Predictions of a model fitted to DFT for possibly hypothetical materials (not first-principles results):

the Zr2NiAsTe2 (001) surface (P-4m2) was studied in ML-r²SCAN, where its work function equals 4.64 eV.
Within ML-r²SCAN, the Cu3Te4Cl4 (112) surface (Fddd) is found to have a work function of 5.43 eV.
the PdPt2La2 (011) surface (Pmmn) was studied in ML-r2SCAN+rVV10, where its work function equals 3.01 eV.
Within ML-r²SCAN, the FePtAl2 (001) surface (P4/mmm) is found to have a work function of 4.36 eV.